Estimates for ideal, clean interfaces

- film of P6_3/mmc Ru(0001) on P6_3/mmc CuAlO2(11-20): ML-r²SCAN+rVV10 (remark: this method failed a lab check: work of separation) work of separation 1.8 J/m²